Estimates, from a fitted model

# ML-estimated E_g [eV]; ML-estimated bulk modulus B [GPa]; ML-estimated highest phonon frequency [THz]; ML-estimated total thermal conductivity [W/(m K)]; ML-estimated heat of formation [eV/atom]
Se3Ge8Sb5 0.65, 40.3, 7.30, 2.48, -0.12
H4K5NS17Sn5Sr4 2.79, 24.9, 31.9, 0.75, -1.1
Ho2S5Zr 1.54, 90, 11.3, 1.54, -2.1
Ag3RbS5Y2 2.41, 55, 9.49, 0.81, -1.4
Ba2SeO5 4.18, 62, 25.5, 1.59, -2.3
Ag0.95Cu0.05SbSe2 0.88, 42.5, 5.89, 0.449, -0.21
Dy4O4S4Ti 0.96, 101, 17.8, 1.73, -3.0
CuDy2O4 1.60, 149, 17.3, 6.5, -3.0